Values estimated by a neural network for known or invented materials

With ML-r2SCAN, we obtain for monoclinic YBSe$_{3}$ [P2$_{1}$/c] (remark: without LO-TO splitting) a highest phonon wavenumber at q = 0 (without LO–TO splitting) of 738 1/cm.

With ML-r2SCAN, we obtain for cubic CsF [Fm$\bar{3}$m] (remark: without LO-TO splitting) a highest phonon wavenumber at q = 0 (without LO–TO splitting) of 141 1/cm.

Calculations on tetragonal BaSr$_{5}$Mg$_{2}$Nb$_{2}$ [P4/mmm] with ML-r2SCAN (remark: without LO-TO splitting) yield a highest phonon wavenumber at q = 0 (without LO–TO splitting) of 238 1/cm.

With ML-PBE0, we obtain for triclinic SrAgP$_{3}$O$_{9}$ [P$\bar{1}$] (remark: without LO-TO splitting) a highest phonon wavenumber at q = 0 (without LO–TO splitting) of 1308 1/cm.

With ML-r2SCAN, we obtain for orthorhombic ZnIn$_{2}$SiO$_{7}$ [Pbcm] (remark: without LO-TO splitting) a highest phonon wavenumber at q = 0 (without LO–TO splitting) of 1064 1/cm.

With ML-r2SCAN, we obtain for tetragonal ZnCu$_{2}$Sb$_{2}$ [P4/nmm] (remark: without LO-TO splitting) a highest phonon wavenumber at q = 0 (without LO–TO splitting) of 202 1/cm.

Calculations on trigonal K$_{3}$ScSb$_{2}$O$_{6}$ [P$\bar{3}$m1] with ML-r2SCAN (remark: without LO-TO splitting) yield a highest phonon wavenumber at q = 0 (without LO–TO splitting) of 771 1/cm.

With ML-r2SCAN+rVV10, we obtain for rhombohedral Y$_{6}$In$_{2}$Si$_{3}$Te$_{5}$Se$_{13}$ [R$\bar{3}$c] (remark: without LO-TO splitting) a highest phonon wavenumber at q = 0 (without LO–TO splitting) of 446 1/cm.

Calculations on tetragonal La$_{3}$Fe$_{4}$As$_{4}$O$_{2}$ [I4/mmm] with ML-r2SCAN (remark: without LO-TO splitting) yield a highest phonon wavenumber at q = 0 (without LO–TO splitting) of 388 1/cm.

With ML-r2SCAN, we obtain for hexagonal Ca$_{3}$Mg$_{2}$P$_{3}$H$_{7}$ [P$\bar{6}$2c] (remark: without LO-TO splitting) a highest phonon wavenumber at q = 0 (without LO–TO splitting) of 2186 1/cm.

Calculations on orthorhombic P$_{2}$O$_{5}$ [P2$_{1}$2$_{1}$2$_{1}$] with ML-r2SCAN (remark: without LO-TO splitting) yield a highest phonon wavenumber at q = 0 (without LO–TO splitting) of 1375 1/cm.

With ML-r2SCAN, we obtain for monoclinic Fe$_{2}$AsSe$_{3}$ [P2$_{1}$/c] (remark: without LO-TO splitting) a highest phonon wavenumber at q = 0 (without LO–TO splitting) of 319 1/cm.

With ML-HSE06, we obtain for Cs6Ca6La10TiO26 [Pm] (remark: without LO-TO splitting) a highest phonon wavenumber at q = 0 (without LO–TO splitting) of 623 1/cm.

With ML-r2SCAN+rVV10, we obtain for monoclinic C$_{14}$H$_{10}$O$_{6}$U [C2/m] (remark: without LO-TO splitting) a highest phonon wavenumber at q = 0 (without LO–TO splitting) of 3261 1/cm.

With ML-r2SCAN+rVV10, we obtain for monoclinic AgTe$_{2}$S$_{4}$ [C2/m] (remark: without LO-TO splitting) a highest phonon wavenumber at q = 0 (without LO–TO splitting) of 344 1/cm.

Calculations on K2SnO2 [P212121] with ML-r2SCAN (remark: without LO-TO splitting) yield a highest phonon wavenumber at q = 0 (without LO–TO splitting) of 610 1/cm.

With ML-r2SCAN, we obtain for orthorhombic MgNb$_{2}$O$_{6}$ [Pbcn] (remark: without LO-TO splitting) a highest phonon wavenumber at q = 0 (without LO–TO splitting) of 878 1/cm.

Calculations on cubic Fe$_{2}$VAl [Fm$\bar{3}$m] with ML-r2SCAN (remark: without LO-TO splitting) yield a highest phonon wavenumber at q = 0 (without LO–TO splitting) of 383 1/cm.

With ML-r2SCANh, we obtain for orthorhombic InPO$_{3}$ [Pnma] (remark: without LO-TO splitting) a highest phonon wavenumber at q = 0 (without LO–TO splitting) of 1157 1/cm.

With ML-r2SCAN, we obtain for Li2VSe2(PSe4) [Pna21] (remark: without LO-TO splitting) a highest phonon wavenumber at q = 0 (without LO–TO splitting) of 484 1/cm.

With ML-r2SCAN, we obtain for trigonal Ba$_{5}$Ca$_{6}$Cd$_{4}$F$_{30}$ [P$\bar{3}$1m] (remark: without LO-TO splitting) a highest phonon wavenumber at q = 0 (without LO–TO splitting) of 442 1/cm.

With ML-r2SCAN, we obtain for tetragonal LiSiC$_{2}$ [I$\bar{4}$m2] (remark: without LO-TO splitting) a highest phonon wavenumber at q = 0 (without LO–TO splitting) of 1455 1/cm.

With ML-r2SCAN, we obtain for orthorhombic Zr$_{4}$Sc$_{3}$GeNO$_{4}$ [Cmmm] (remark: without LO-TO splitting) a highest phonon wavenumber at q = 0 (without LO–TO splitting) of 578 1/cm.

With ML-r2SCAN+U, we obtain for monoclinic Sr$_{2}$CrMoO$_{6}$ [P2$_{1}$/c] (remark: without LO-TO splitting) a highest phonon wavenumber at q = 0 (without LO–TO splitting) of 805 1/cm.

Calculations on monoclinic KNaTiO$_{3}$ [C2/c] with ML-HSE06 (remark: without LO-TO splitting) yield a highest phonon wavenumber at q = 0 (without LO–TO splitting) of 825 1/cm.

With ML-r2SCAN+U+rVV10, we obtain for trigonal KSrUBr$_{6}$ [P$\bar{3}$1c] (remark: without LO-TO splitting) a highest phonon wavenumber at q = 0 (without LO–TO splitting) of 179 1/cm.

With ML-r2SCAN, we obtain for trigonal YZnNpO$_{6}$ [P$\bar{3}$1c] (remark: without LO-TO splitting) a highest phonon wavenumber at q = 0 (without LO–TO splitting) of 727 1/cm.

With ML-r2SCAN, we obtain for tetragonal AgSbOSe [P4/nmm] (remark: without LO-TO splitting) a highest phonon wavenumber at q = 0 (without LO–TO splitting) of 447 1/cm.

With ML-r2SCAN+U, we obtain for rhombohedral NiSnO$_{3}$ [R$\bar{3}$] (remark: without LO-TO splitting) a highest phonon wavenumber at q = 0 (without LO–TO splitting) of 644 1/cm.

With ML-r2SCAN+U, we obtain for Cu2ScCrO4 [P-3m1] (remark: without LO-TO splitting) a highest phonon wavenumber at q = 0 (without LO–TO splitting) of 735 1/cm.

With ML-r2SCAN+rVV10, we obtain for Ag2HgSiTe4 [I-4] (remark: without LO-TO splitting) a highest phonon wavenumber at q = 0 (without LO–TO splitting) of 340 1/cm.

Calculations on trigonal BaZnMg$_{2}$(BO$_{3}$)$_{2}$F$_{2}$ [P$\bar{3}$] with ML-HSE06 (remark: without LO-TO splitting) yield a highest phonon wavenumber at q = 0 (without LO–TO splitting) of 1241 1/cm.